YRu₃Ga₂ in P6/mmm; ML-r²SCAN+rVV10; E_form -0.35 eV/atom
NaYVMoO₆ in P2₁; ML-r²SCAN+U; E_form -2.70 eV/atom